In place of calculations or measurements, all entries below give a machine-learned model's estimate of what the named method would yield. Some random noise has been added.

When Se occupying one Si site at the Si(001) face beneath a layer of amorphous Al0.6Ti0.4O1.7 (remark: an idealized interface; a learned potential made the glass) is treated with estimated r2SCAN, the segregation energy per atom (most stable interface position minus a position inside the semiconductor) is -1.0 eV.
For substitutional Sb at an interface site in the Ti2Cu3 (relaxed from COD 1525232)/Si(110) stack (remark: an idealized interface), the solute segregation energy (energy with the dopant at its preferred interface site less that with it in the semiconductor) expected from estimated r2SCAN is -0.9 eV.
For a system consisting of the Nb3Sn/Si(110) heterointerface hosting the Ti interstitial (remark: an idealized interface), the estimated r2SCAN interface segregation energy is -2.0 eV.
Note on the Cl_i defect at the interface of Pd5B2 (relaxed from COD 1525620) on Si(111) (remark: an idealized interface): segregation energy with estimated r2SCAN is -3.3 eV.
Within the estimated r2SCAN approximation, the interfacial segregation energy (energy at the preferred interface site, taking the semiconductor interior as zero) for a substitutional Ga atom at the boundary between SiGe(001) and a film of ZrGe2 (remark: an idealized interface) takes the value -0.98 eV.
We consider the Sc_i defect placed at the Y (hcp)-on-Si(111) interface (remark: an idealized interface), for which the estimated r2SCAN best-site segregation energy (interface minus semiconductor interior) is -0.3 eV.
Estimated r2SCAN predicts the interface segregation energy for an interstitial Ni atom at the junction of Cu (fcc) and SiGe(110) (remark: an idealized interface) to be -1.2 eV.
Going by estimated r2SCAN, the minimum segregation energy (interface minus semiconductor interior, at the most favourable site) for the N_i defect at the ScGe (CrB type)/SiGe(001) interface (remark: an idealized interface) should be -3.2 eV.
In the estimated r2SCAN description of one Al atom in an interstitial position at the plane of contact between amorphous Y0.8Sr0.2O1.4 and Si(001) (remark: an idealized interface; a learned potential made the glass), the dopant segregation energy (best interface site relative to the semiconductor interior, negative if the interface is preferred) is -1.9 eV.
At the estimated r2SCAN level, the segregation energy for a substitutional B atom at the amorphous Zr0.8Sc0.2O1.9/Ge(001) interface (remark: an idealized interface; a learned potential made the glass) is -1.9 eV.
For N on a host lattice site at the interface of HfZn2 (relaxed from COD 7221109) on Si(110) (remark: an idealized interface), the estimated r2SCAN energy of segregation (dopant at the optimal interface site minus dopant in the semiconductor) is -3.1 eV.
Within estimated r2SCAN, the interfacial segregation energy for substitutional Ge on the Si site at the interface that Si(111) forms with Gd5Si3 (remark: an idealized interface) comes to about -0.4 eV.
For the segregation energy (best interface site versus semiconductor bulk, negative values favour pile-up) of substitutional Bi at the Li/SiGe(001) interface (remark: an idealized interface), estimated r2SCAN yields -1.6 eV.
Based on estimated r2SCAN, the minimum segregation energy (interface minus semiconductor interior, at the most favourable site) for substitutional Zn on the Ge site at the buried interface of Sc5Si3-covered Ge(001) (remark: an idealized interface) is estimated at about -1.4 eV.
The dopant segregation energy that estimated r2SCAN assigns to interstitial Ni at the plane of contact between Rh2Sb and Si(001) (remark: an idealized interface) is -1.5 eV.
In this work, the segregation energy (dopant energy at the best interface site minus that inside the semiconductor) for interstitial Zr at an interface site in the Cu/Ge(110) stack (remark: an idealized interface) at the estimated r2SCAN level is -2.1 eV.
Next is one Be atom in place of a host Si atom located at the Si(001)/Sn boundary (remark: an idealized interface), where estimated r2SCAN puts the interfacial dopant segregation energy at about -1.2 eV.
